{"compound": "rhombohedral Be20Zn3CdN16", "space_group": "No. 160", "method": "ML-HSE06", "electronic permittivity": 4.76}
{"compound": "monoclinic Li24TiGe7O28", "space_group": "No. 4", "method": "ML-PBE0", "electronic permittivity": 2.65}
{"compound": "orthorhombic MgZnCl4", "space_group": "No. 30", "method": "ML-r2SCAN", "electronic permittivity": 3.00}
{"compound": "orthorhombic SrHfSnS5", "space_group": "No. 19", "method": "ML-r2SCAN", "electronic permittivity by r2SCAN": 6.76}
{"compound": "Na3VO4", "space_group": "Pnma", "method": "ML-r2SCANh", "electronic permittivity": 2.55}
{"compound": "orthorhombic KBeP3O9", "space_group": "No. 19", "method": "ML-r2SCAN", "electronic permittivity": 2.32}
{"compound": "orthorhombic BaCaMnTe3", "space_group": "No. 63", "method": "ML-HSE06", "electronic permittivity": 6.15}
{"compound": "HgS2O7", "space_group": "Imm2", "method": "ML-HSE06", "electronic permittivity": 2.63}
{"compound": "tetragonal B3C6N11", "space_group": "No. 100", "method": "ML-r2SCAN", "electronic permittivity by r2SCAN": 2.90}
{"compound": "K2AgSb", "space_group": "Cmcm", "method": "ML-HSE06", "electronic permittivity": 6.33}
{"compound": "rhombohedral Zn8S3O11", "space_group": "No. 166", "method": "ML-HSE06, on the structure from r2SCAN+U", "electronic permittivity": 3.61}
{"compound": "trigonal Ge2OF2", "space_group": "No. 162", "method": "ML-r2SCAN", "electronic permittivity": 3.47}
{"compound": "orthorhombic YAgGeS4", "space_group": "No. 74", "method": "ML-HSE06", "electronic permittivity": 6.84}
{"compound": "Th3P4-type Th3As4", "method": "ML-r2SCAN", "electronic permittivity": 20.4}
{"compound": "rhombohedral FeYBi2O6", "space_group": "No. 146", "method": "ML-HSE06", "electronic permittivity": 5.21}
{"compound": "tetragonal Ba5Sb2OS", "space_group": "No. 123", "method": "ML-HSE06", "electronic permittivity": 6.86}